{"formula": "In2 Mg1 Pt1", "sg": "P4/mmm, No. 123", "xc": "ML-DFT (r2SCAN)", "minimum unscreened plasma energy over polarizations [eV]": 6.54}
{"formula": "OsVSbO6", "sg": "P-4", "xc": "ML-r2SCAN+U", "electron mass parallel to the c-axis [m_e]": 3.3}
{"formula": "Y9Al9Si2Ni3Sn4", "sg": "P-6", "case": "neutral Al vacancy, Al-rich", "xc": "ML-DFT (r2SCAN)", "formation energy before relaxation [eV]": 2.03}
{"formula": "N1 Nb1 Se1", "sg": "Pmmn, No. 59", "xc": "ML-r2SCAN+rVV10", "minimum unscreened plasma energy over polarizations [eV]": 0.45}